Estimates from a network trained on simulations for real and hypothetical materials (not calculations)

Crystal, Space group, System, Method, Swap energy ΔE_swap for two nearby atoms [eV]
FeLaMg₂, "P4/mmm, no. 123", "lanthanum–iron anti-site defect pair, charge: 0", ML-r²SCAN, 1.80
SnZn₃, "P6₃/mmc, no. 194", "zinc–tin anti-site defect pair, charge: 0", ML-r²SCAN, 0.33
Al₁₃Mg₁₆, "I4̄3m, no. 217", "magnesium–aluminum anti-site defect pair, charge: 0", ML-r²SCAN, 0.23
Ag₂CaGeS₄, "I4̄, no. 82", "silver–calcium anti-site defect pair, charge: 0", ML-r²SCAN, 0.31
B₆O₁₆Si₂Sr₃, "P1̄, no. 2", "boron–silicon anti-site defect pair, charge: 0", ML-r²SCAN, 0.85
Zn2TeS, Cm, "Te and Zn on each other's sites, charge: 0", ML-r2SCAN+rVV10, 5.01
As₄Ga₂Mo, "I4̄, no. 82", "arsenic–molybdenum anti-site defect pair, charge: 0", ML-r2SCAN+rVV10, 2.61
CaO₆RaTi₂, "I4mm, no. 107", "radium–calcium anti-site defect pair, charge: 0", ML-r²SCAN, -0.03
HoSbTe₃, "R3m, no. 160", "holmium–antimony anti-site defect pair, charge: 0", ML-r2SCAN+rVV10, -0.08
Cr₃S, "I4̄2m, no. 121", "sulfur–chromium anti-site defect pair, charge: 0", ML-r²SCAN, 2.51
ClMo₃, "Pm3̄n, no. 223", "chlorine–molybdenum anti-site defect pair, charge: 0", ML-r²SCAN, 2.59
GeRe₇Zr₄, "I2₁2₁2₁, no. 24", "germanium–rhenium anti-site defect pair, charge: 0", ML-r²SCAN, 0.93
In₃Sr, "Pm3̄m, no. 221", "indium–strontium anti-site defect pair, charge: 0", ML-r²SCAN, 1.61
IrO₆PdTe, "P3̄1c, no. 163", "iridium–tellurium anti-site defect pair, charge: 0", ML-r²SCAN, 0.70
BaMgSn, "P4/nmm, no. 129", "barium–magnesium anti-site defect pair, charge: 0", ML-r²SCAN, 2.61
BeMoO₆Te, "P2₁2₁2, no. 18", "tellurium–beryllium anti-site defect pair, charge: 0", ML-r2SCAN+rVV10, 2.56
Na₃SiTe₃, "P2₁/c, no. 14", "sodium–silicon anti-site defect pair, charge: 0", ML-r²SCAN, 2.39
Sc5Ti3N8, C2/m, "Sc and N on each other's sites, charge: 0", ML-r²SCAN, 11.38
Lu₂S₂Se, "Pbcn, no. 60", "lutetium–selenium anti-site defect pair, charge: 0", ML-r2SCAN+rVV10, 7.87
Cu₂IrSi₂, "I4/mmm, no. 139", "copper–silicon anti-site defect pair, charge: 0", ML-r²SCAN, 0.88
La5Rh3Se2, P-3m1, "Rh and Se on each other's sites, charge: 0", ML-r2SCAN+rVV10, 1.19
inverse spinel zinc orthostannate, "P4₁22, no. 91", "tin–zinc anti-site defect pair, charge: 0", ML-r²SCAN, 0.63
B₄ErIr, "Pbam, no. 55", "iridium–boron anti-site defect pair, charge: 0", ML-r²SCAN, 3.21
AlGa₃N₄, "Cm, no. 8", "gallium–aluminum anti-site defect pair, charge: 0", ML-r²SCAN, -0.08
NaNiPaSe₃, "Cmcm, no. 63", "protactinium–nickel anti-site defect pair, charge: 0", ML-r²SCAN, 3.22
Mg₄NiPt₅, "P4/mmm, no. 123", "platinum–nickel anti-site defect pair, charge: 0", ML-r²SCAN, 0.19
LN (LiNbO₃), "R3c, no. 161", "lithium–niobium anti-site defect pair, charge: 0", ML-r²SCAN, 1.82
AlIn₃N₄, "I4̄2m, no. 121", "aluminum–indium anti-site defect pair, charge: 0", ML-r2SCAN+rVV10, 0.03
Sc2SeSi, P21/m, "Se and Si on each other's sites, charge: 0", ML-r²SCAN, 1.14
K₂O₁₂RhTe₃, "R3̄m, no. 166", "rhodium–potassium anti-site defect pair, charge: 0", ML-r²SCAN, 4.84
Pt₅Ti₈, "I4̄3m, no. 217", "titanium–platinum anti-site defect pair, charge: 0", ML-r²SCAN, 1.27
Se₃Sn₄U₃, "I4̄3d, no. 220", "tin–uranium anti-site defect pair, charge: 0", ML-r²SCAN, 2.52